Surrogate-model predictions

surrogate r²SCAN+rVV10 gives monoclinic La2SiO5(100) on rhombohedral BaGeF6(10-10) a work of separation of 0.51 J/m².

surrogate r²SCAN+rVV10 gives tetragonal TaAs(103) on hexagonal BaAgP(11-20) (remark: this method failed a lab check: work of separation) a work of separation of 1.25 J/m².

surrogate r²SCAN+rVV10 gives hexagonal WB2(0001) on tetragonal Cr5B3(112) a work of separation of 5.63 J/m².

surrogate r²SCAN+rVV10 predicts that rhombohedral ZnCO3(10-14) on rhombohedral AlF3(01-12) has a work of separation of 0.79 J/m².

surrogate r²SCAN+rVV10 gives cubic InP(100) on β-ZrMo2O8(001) a work of separation of 0.49 J/m².

surrogate r²SCAN+rVV10 predicts that Fm-3m RbCl(110) on Fm-3m SrO(100) has a work of separation of 0.29 J/m².

surrogate r²SCAN+rVV10 gives CaO(110) with a V(110) overlayer (remark: this method failed a lab check: a work of adhesion's change between two substrates) a work of separation of 2.31 J/m².

surrogate r²SCAN+rVV10 gives Ta-terminated TaB2(0001) with an Y(0001) overlayer (remark: this method has passed no lab check, and failed one on pairs that react) a work of separation of 3.34 J/m².